Crystal, Symmetry, Theory, Remark, Estimated band gap [eV]
ZrMn₃S₆, P-31c, ML-r2SCAN, -, 0.0
Na13H19NO5, P21, ML-r2SCAN+rVV10, -, 2.4
La₂Pt₄Ge₃P, P-4m2, ML-r2SCAN, -, 0.0
Ca9Dy3Zn4Au4, Pm, ML-r2SCAN, 4f levels left out, 0.0